Machine-learned estimates follow: all values approximate what the named method would give, and none is a calculation or measurement. Some random noise has been added.

Entry for the In(101)/B-ended aluminium diboride-type MgB2(0001) boundary decorated with 6.8 atoms/nm² of Cl (remark: this method has passed no lab check, and failed one on pairs that react): estimated r2SCAN+rVV10 work of adhesion (energy per area to part the interface into relaxed surfaces, leaving the impurity where the energy is lower) = 1.0 J/m2.
When interstitial O held at a dopant-vacancy complex of composition Te2V in diamond-cubic Ge (Fd-3m) is treated with estimated HSE, the incremental binding energy (separate cluster and interstitial minus the combined complex, all neutral) is 1.9 eV.
This section concerns one Te atom in place of a host Si atom at the interface that Si(111) forms with ScRu (remark: an idealized interface), whose energy of segregation (dopant at the optimal interface site minus dopant in the semiconductor) in estimated r²SCAN is -1.54 eV.
The estimated r2SCAN+rVV10 number for the relaxed separation work of Pb(001) deposited over 4.0e14 H atoms per square centimetre on B-ended aluminium diboride-type NbB2(0001) (remark: this method has passed no lab check, and failed one on pairs that react) is about 1.04 J/m2.
If you need the segregation energy (final minus initial energy as the dopant leaves the semiconductor interior for the best interface site) for the Bi-on-Si substitution at the buried interface of Zr2Cu-covered Si(001) (remark: an idealized interface), estimated r²SCAN gives -1.53 eV.
The predicted binding energy (energy released on pairing) for neutral defects for Pt on Si's site next to interstitial Ta in Si2N2O (Cmc21), using estimated HSE, is about 8.8 eV.
For a system consisting of substitutional fluorine on the oxygen site next to substitutional strontium on the lanthanum site (F_O–Sr_La) in hexagonal lanthanum oxide, the estimated HSE binding energy (positive if they attract) (between neutral defects) is 4.3 eV.
For TiN(001) deposited over 0.35 ML of C on ZrO2(210) (polar orthorhombic hafnia type) (remark: not checked against measurements), the interfacial work of separation at the estimated r²SCAN level of theory is about 0.7 J/m2.
[estimated r2SCAN+rVV10] The work of separation for a layer of Ir(111) on a substrate of Sr-ended orthorhombic perovskite-type SrHfO3(010) with P at 2/3 monolayer coverage sandwiched between them (remark: this method failed a lab check: a work of adhesion's change between two substrates) is about 0.51 J/m2.
Estimated segregation energy (energy change on moving the dopant from inside the semiconductor to its most stable interface site) for the W interstitial where Hf5Ge3 meets Si(001) (remark: an idealized interface) (estimated r²SCAN): about -2.6 eV.
In the estimated r²SCAN description of a single Ru interstitial at an interface site in the Y (hcp)/Si(110) stack (remark: an idealized interface), the segregation energy (negative when the best interface site is more stable than a site inside the semiconductor) is -3.5 eV.
Within the estimated r²SCAN approximation, the interface segregation energy (referenced to the dopant inside the semiconductor, negative if the best interface site attracts it) for the Al0.6Ti0.4O1.7/Si(001) interface with substitutional Be on the Si site (remark: an idealized interface; a learned potential made the glass) takes the value -0.2 eV.
Density functional theory with estimated r²SCAN puts the interface segregation energy for the Hf interstitial located at the SiGe(110)/Cr3Si boundary (remark: an idealized interface) at -3.46 eV.
System: FeB4 on SiGe(001) with a substitutional In atom at the interface (remark: an idealized interface); functional: estimated r²SCAN; minimum segregation energy (interface minus semiconductor interior, at the most favourable site): -1.0 eV.
Question: For the Na–B complex (Na$_\text{i}$–B$_\text{i}$) in diamond-cubic Ge (Fd-3m), what is the binding energy of the complex for neutral pair from neutral constituents (> 0 is attractive) in estimated HSE? Answer: 1.16 eV.
The table lists the estimated HSE binding energy (positive if they attract) (between neutral defects) for the tantalum-cobalt pair (Ta<sub>Al</sub>–Co<sub>i</sub>) in zinc-blende aluminum arsenide as 1.4 eV.
